A fitted model's guesses.

We ran ML-r2SCAN, quasi-harmonic to first order on orthorhombic Cr11 Fe1 Si24 (space group #21) and found that its mean linear thermal expansion coefficient at 300 K from r2SCAN is 8.0 10⁻⁶/K.
When the (100) surface of Y2Pd3AuSn4 (space group P-4m2) is calculated with ML-DFT-r2SCAN, the electron work function is 4.30 eV.
When antisite sulfur on the zirconium sublattice (S_{Zr}) in rhombohedral Ba4 S6 Zr1 (space group #167) is calculated with ML-r2SCAN+rVV10 with HSE06 band edges (remark: further charges may be stable), the charge-state transition level (1+/0) referenced to the VBM is 0.66 eV.
When the (001) surface of Ni15ZnSn4 (space group P4/mmm) is calculated with ML-BEEF-vdW, on RPBE's structures, the ΔE_HCOO* (BEEF-vdW) is -1.32 eV.
When Fm-3m HfO2(111) on P63/mmc InGaO3(0001) is calculated with ML-r2SCAN+rVV10 with HSE06 band edges, the valence band step from the substrate to the film is 0.48 eV.
When Fm-3m Ir(111) on 4H SiC(0001)A is calculated with ML-r2SCAN+rVV10 (remark: this method failed a lab check), the work of separation per unit area is 4.50 J/m^2.
When monoclinic Ga3 Sc3 Si4 Ta3 (space group #12) is calculated with ML-DFT-r2SCAN, the shear elastic modulus is 89 GPa.
When triclinic Ba11 Ca2 Nb6 O28 (space group #2) is calculated with ML-DFT-HSE06, the high-frequency dielectric constant is 4.05.
When a substitutional calcium impurity at the gallium site (Ca_{Ga}) in rhombohedral Ga1 O6 Sc3 (space group #148) is calculated with ML-DD-RSH-CAM (remark: further charges may be stable), the charge-state transition level (0/1−) referenced to the VBM is 1.63 eV.
We ran ML-r2SCAN on a learned potential's paths on interstitial fluorine diffusion in monoclinic F2 Mg7 O22 Si8 (space group #7) (ion charge: -1, path: the easiest) and found that its migration energy is 0.61 eV.
When trigonal O9 Sc2 Sr6 (space group #162) is calculated with ML-DFT-r2SCAN, the bulk modulus B is 100 GPa.
When Ni migration by the interstitial mechanism in NiHf3S6 (space group Pnma) (charge: 1, path: the easiest) is calculated with ML-HSE06 on a learned potential's paths, the migration energy is 0.91 eV.
We ran ML-r2SCAN+U on Ba2Ca3Mg4V10Co6O40 (space group R-3) and found that its electron band mass is 16.0 m_0.
We ran ML-r2SCAN with HSE06 band edges on the diamond(110)–ErZn12 interface (remark: this method failed a lab check; 4f levels left out) and found that its n-SBH is 4.24 eV.
We ran ML-DFT-r2SCAN on Pt3Tc deposited on ZrO2 (remark: a learned potential made the glass; this method failed a lab check) and found that its effective work function is 4.83 eV.
When a hexagonal Mn5Ge3(0001)/cubic Mg3P2(110) junction is calculated with ML-r2SCAN+rVV10 (remark: this method failed a lab check), the work of separation per unit area is 1.61 J/m^2.